Surrogate-model predictions for possibly hypothetical materials (not simulated directly)

According to ML-r2SCAN meta-GGA, Sc6NbSn2 (space group P-62m) has an Im ε_inter at ħω = 3 eV of 12.5.

According to ML-r2SCAN meta-GGA, hexagonal Zn6La2Ba (space group P6/mmm) has an Im ε_inter at ħω = 3 eV of 6.17.